According to ML-r²SCAN+rVV10 with HSE06 band edges, Pd$_{13}$Te$_{3}$(110) deposited on Ba$_{3}$TiS$_{5}$(001) (remark: this method failed a lab check) has an electron barrier of 0.90 eV. At the ML-r²SCAN+rVV10 with HSE06 band edges level, Fm-3m Al(111) on Pmn21 Cu2HgSiS4(010), fit 2 (remark: this method failed a lab check) shows an electron barrier of 0.33 eV. At the ML-r²SCAN+rVV10 with HSE06 band edges level, NbGa$_{3}$(001) deposited on lead polonide (100) (remark: this method failed a lab check) shows an electron barrier of -0.30 eV. At the ML-r²SCAN+rVV10 with HSE06 band edges level, P63/mmc Ti(0001) on Fm-3m CaS(100) (remark: this method failed a lab check) shows an electron barrier of 0.16 eV.